Estimated by a model fitted to DFT

{"formula": "I4/mcm Hf2Ge(101) on Pnma IrSi(101)", "xc": "ML-predicted r²SCAN+rVV10", "W_sep [J/m^2]": 3.51}